# A fitted model's guesses (not calculations)

K₂PdCl₄(100) on a XeF₄(102̄) substrate was studied in ML-r2SCAN+rVV10 (remark: this method failed a lab check), where its work of separation equals 0.20 J/m².
A dilute W solute in Nb (Im-3m) was studied in ML-r2SCAN meta-GGA, where its heat of solution from its element equals -0.05 eV.
A neutral Si vacancy defect (VSi) in NaBiSiO₅ (Pna2₁, No. 33) (Si-rich) was studied in ML-r2SCAN meta-GGA, where its defect formation energy equals 12.18 eV.
Within ML-r2SCAN+rVV10, TlYS₂ (R3̄m, No. 166) (T = 300 K) is found to have an isotopically pure lattice thermal conductivity of 2.11 W/(m K).